# Properties predicted by machine learning (not simulated directly)

We ran ML-r2SCAN+rVV10 with HSE06 band edges on fluorite-structured SrF2(110) covered by Pt3Sn(111) and found that its barrier height Φ_Bn is 4.53 eV.